compound  symmetry  method  maximum longitudinal piezoelectric stress coefficient [C/m²]
MgMnIn4Se8  P-4  ML-r2SCAN+rVV10 and HSE06  0.26
Zn2ZrSnO6  R3  ML-r2SCAN  1.21
HgCu2TaTe4  P-42m  ML-r2SCAN  0.11
Bi(HSeO3)(SeO3)  Cc  ML-r2SCAN+rVV10 and r2SCAN  0.62